Estimated by a model fitted to DFT

crystal	symmetry	system	functional	remark	(3+/2+) CTL above the VBM [eV]
bixbyite In2O3	Ia-3	Ga on In's site next to interstitial Fe	ML-estimated HSE06 hybrid DFT	shallow levels aren't counted	0.91